Surrogate-model predictions

crystal & theory & remark & result \\
\hline
vanadium (110)/Si-terminated cobalt monosilicide (111) & surrogate r²SCAN+rVV10 & this method has passed no lab check, and failed one on pairs that react & reversible work per unit area to separate the interface into two free surfaces 4.88 J m⁻² \\
fcc copper (111) on top of cubic HfPdSn (110) & surrogate r²SCAN+rVV10 & this method failed a lab check: work of separation & work per unit area to separate the interface into two free surfaces 3.1 J m⁻² \\
Fdd2 Ag2O3(010) on I41/amd TiO2(112) & surrogate r²SCAN+rVV10 & - & work per unit area to separate the interface into two free surfaces 1.4 J m⁻² \\
hexagonal niobium disilicide (10-10) on top of hexagonal beryllium oxide (11-20) & surrogate r²SCAN+rVV10 & this method failed a lab check: work of separation & work per unit area to separate the interface into two free surfaces 0.94 J m⁻² \\
Fm-3m Pd(100) on I4/m Ba2CaWO6(110) & surrogate r²SCAN+rVV10 & this method failed a lab check: work of separation & work per unit area to separate the interface into two free surfaces 1.33 J m⁻² \\
face-centered cubic thorium (111) on top of cubic ScAuSn (110) & surrogate r²SCAN+rVV10 & this method failed a lab check: work of separation & work per unit area to separate the interface into two free surfaces 2.6 J m⁻² \\
B2 PrHg (110) on top of CrB-type tantalum monoboride (111) & surrogate r²SCAN+rVV10 & - & work per unit area to separate the interface into two free surfaces 2.55 J m⁻² \\
Fm-3m YPo(100) on Im-3m Li(111) & surrogate r²SCAN+rVV10 & - & work per unit area to separate the interface into two free surfaces 0.67 J m⁻² \\
Fddd TiGe2(111) on Fm-3m Co(100) & surrogate r²SCAN+rVV10 & - & work per unit area to separate the interface into two free surfaces 3.48 J m⁻² \\
fcc copper (111) on top of rhombohedral KErTe2 (0001) & surrogate r²SCAN+rVV10 & this method failed a lab check: work of separation & work per unit area to separate the interface into two free surfaces 0.36 J m⁻² \\
GdFeO3-type SRO (010) on top of trigonal discandium carbide (10-10) & surrogate r²SCAN+rVV10 & - & work per unit area to separate the interface into two free surfaces 4.76 J m⁻² \\
CsCl-type ErMg (111) on top of hexagonal YCu5 (11-21) & surrogate r²SCAN+rVV10 & - & work per unit area to separate the interface into two free surfaces 2.75 J m⁻² \\